At the ML-r2SCAN+rVV10 level, non-crystalline Sn38Ge16Se46 (remark: a learned potential made the glass) shows an energy of formation from the elements of -0.19 eV per atom.
According to ML-r2SCAN, Ca5Ni9P7 [Pmmm, no. 47] has a bulk modulus K of 116 GPa.
At the ML-r2SCAN level, ScAl7As [P4/nmm, no. 129] shows a ΔH_f of -0.19 eV per atom.
According to ML-r2SCAN, the (001) RaTmBe2P7 surface [Pnnm, no. 58] (remark: 4f levels left out) has a valence band maximum below the vacuum level of 3.30 eV.
At the ML model of the study of a defect (r2SCAN, against HSE06's band edges) level, Ti at the Si position (Ti_Si) in SiC [P6_3mc, no. 186] (remark: further charges may be stable) shows a defect formation energy E_f (E_F at midgap, most favorable chemical potentials) of 2.33 eV.
At the ML-r2SCAN, quasi-harmonic to first order level, PdGa [Pmm2, no. 25] shows a mean linear thermal expansion coefficient at 300 K from r2SCAN of 13.9 ×10⁻⁶ K⁻¹.
At the ML-r2SCAN level, TiMo [Pmmn, no. 59] shows an elastic shear modulus of 58 GPa.
At the ML-r2SCAN with HSE06 band edges level, a film of ScRh3 on ZnO(0001) (remark: this method failed a lab check) shows an n-type barrier height of -0.55 eV.
At the ML-r2SCAN+rVV10 level, ScSnS3 [P-31m, no. 162] (temperature: 300) shows an average lattice thermal conductivity κ_L at 300 K without isotope scattering (Boltzmann transport equation, r2SCAN) of 5.0 W m⁻¹ K⁻¹.
At the ML-r2SCAN, quasi-harmonic to first order level, Mg2HgSeS2 [Cmc21] shows a mean linear thermal expansion coefficient at 300 K from r2SCAN of 4.9 ×10⁻⁶ K⁻¹.
According to ML-r2SCAN, HfRh3 on Ga2AsSb(001) has an energy per unit interface area of 0.34 J m⁻².
According to ML-r2SCAN, the (10-11) MnFe3Si4 surface [R3, no. 146] has a H adsorption energy (r2SCAN) of -0.25 eV.